Approximate values from a learned model for possibly hypothetical materials (not first-principles results).

Cu(111)/ScPO4(100) interface | ML-r2SCAN+rVV10 (remark: this method failed a lab check) | work of separation: 0.64 J m-2
BaCa2CdSe2S2 (#160) | ML-HSE06 | electronic part of the relative permittivity (ε_el): 5.01
Zr5Si6 (#65) | ML-r2SCAN | intrinsic resistivity at 300 K: 26.7 μΩ cm
SrZnAs2Sn (#107) | ML-HSE06 | predicted energy gap: 0.00 eV
Mg2YCr3O8 (#139) | ML-r2SCAN+rVV10, quasi-harmonic to first order | r²SCAN orientation-averaged coefficient of linear thermal expansion at room temperature: 5.6 10⁻⁶/K
InBiF6 (R-3), at 300 K | ML-r2SCAN | isotope-pure lattice thermal conductivity (LTC): 1.71 W/m-K
InGa5Sb29 (P3m1) | ML-r2SCAN | intrinsic resistivity at 300 K: 107 μΩ cm
Eu2Hf2O7 (Fd-3m) | ML-HSE06 | E_form: -3.44 eV/atom